Surrogate-model predictions for materials that may not exist

With ML-GGA-PBEsol, we obtain for LiFe₃Al₄ (space group I4/mmm, #139) a maximum magnetic moment on an individual atom of 0.56 μB.
With ML-r²SCAN, we obtain for Pd₉Si₂Sb (space group P4/mmm, #123) a hyperbolic bandwidth of 0.000 eV.